Estimated by a model fitted to DFT

Within ML-estimated r²SCAN+rVV10, Fm-3m TbAs(100) on Fm-3m Pt(100) is found to have a work of separation of 3.2 J m-2.
Within ML-estimated r²SCAN+rVV10, CaCN2(01-12) (R-3m) with a ThSe(100) (Fm-3m) overlayer (remark: this method failed a lab check: work of separation) is found to have a work of separation of 0.6 J m-2.
Within ML-estimated r²SCAN+rVV10, Pm-3m ScPt(111) on Pnma BaCu2S2(101) (remark: this method failed a lab check: work of separation) is found to have a work of separation of 1.7 J m-2.
BaF2(110) (Fm-3m) with a Nb5Te4(110) (I4/m) overlayer was studied in ML-estimated r²SCAN+rVV10 (remark: this method failed a lab check: work of separation), where its work of separation equals 0.4 J m-2.
Within ML-estimated r²SCAN+rVV10, Bi(01-12) (R-3m) with a NbPd3(112) (I4/mmm) overlayer is found to have a work of separation of 2.2 J m-2.
Cr(110)/WSi-terminated W5Si3(110) was studied in ML-estimated r²SCAN+rVV10 (remark: this method has passed no lab check, and failed one on pairs that react), where its work of separation equals 4.6 J m-2.
RbCaF3(110) (Pm-3m) with a LaRhO3(001) (Pnma) overlayer was studied in ML-estimated r²SCAN+rVV10, where its work of separation equals 1 J m-2.
Within ML-estimated r²SCAN+rVV10, YSi2(101) (I4_1/amd) with a NbSe2(0001) (P6_3/mmc) overlayer is found to have a work of separation of 1.3 J m-2.
Within ML-estimated r²SCAN+rVV10, InAs(110) (F-43m) with an AgScO2(01-12) (R-3m) overlayer is found to have a work of separation of 0.6 J m-2.
Mg(0001) (P6_3/mmc) with a ZrW2(100) (Fd-3m) overlayer was studied in ML-estimated r²SCAN+rVV10, where its work of separation equals 2.8 J m-2.
Cr3C(010) (Pnma) with an Ac(111) (Fm-3m) overlayer was studied in ML-estimated r²SCAN+rVV10, where its work of separation equals 3.2 J m-2.
Pt2Si(101) (I4/mmm) with a Co(110) (Fm-3m) overlayer was studied in ML-estimated r²SCAN+rVV10, where its work of separation equals 3.8 J m-2.
Within ML-estimated r²SCAN+rVV10, Fm-3m Ni(100) on P-62m Pt2Ge(11-21) is found to have a work of separation of 3.7 J m-2.
BaMoO3(111) (Pm-3m) with a Pt2B(0001) (P6_3/mmc) overlayer was studied in ML-estimated r²SCAN+rVV10, where its work of separation equals 3.4 J m-2.
Within ML-estimated r²SCAN+rVV10, Pd2Si(10-10) (P-62m) with a Pt2Ge3(100) (Pnma) overlayer is found to have a work of separation of 3.3 J m-2.
Within ML-estimated r²SCAN+rVV10, TaB2(10-11) (P6/mmm) with a TiH2(112) (I4/mmm) overlayer is found to have a work of separation of 2.5 J m-2.
Within ML-estimated r²SCAN+rVV10, SnO2(110) (P4_2/mnm) with a RbCl(100) (Fm-3m) overlayer is found to have a work of separation of 0.5 J m-2.
YNi2(110) (Fd-3m) with a C(0001) (P6_3/mmc) overlayer was studied in ML-estimated r²SCAN+rVV10, where its work of separation equals 1.5 J m-2.
InGaP2(112) (P-4m2) [zincblende (110)] with a Sn(100) (I4_1/amd) overlayer was studied in ML-estimated r²SCAN+rVV10 (remark: this method failed a lab check: work of separation), where its work of separation equals 0.8 J m-2.
Within ML-estimated r²SCAN+rVV10, NiSi3P4(100) (I-42m) with a Ti2AlN(0001) (P6_3/mmc) overlayer (remark: this method failed a lab check: work of separation) is found to have a work of separation of 3.6 J m-2.
Within ML-estimated r²SCAN+rVV10, Ir2P(100) (Fm-3m) with a Pd13Te3(100) (Fd-3m) overlayer is found to have a work of separation of 3.5 J m-2.
Within ML-estimated r²SCAN+rVV10, Cu3PSe4(010) (Pmn2_1) with an Ag2ZnSiS4(010) (Pc) overlayer is found to have a work of separation of 0.8 J m-2.
Within ML-estimated r²SCAN+rVV10, La(111)/rock salt-structured TaN(110) (remark: this method has passed no lab check, and failed one on pairs that react) is found to have a work of separation of 3.5 J m-2.
Within ML-estimated r²SCAN+rVV10, Th2N2Te(103) (I4/mmm) with an In(110) (I4/mmm) overlayer (remark: this method failed a lab check: work of separation) is found to have a work of separation of 0.8 J m-2.